Machine-learning estimates, not calculations

[ML-predicted DFT-HSE06] hafnium silicate (#141), complex of substitutional S on the O site and substitutional Zr on the Hf site: pair binding energy (energy released on pairing) for S_O[4+] + Zr_Hf[0] → (S_O–Zr_Hf)[4+] = 0.25 eV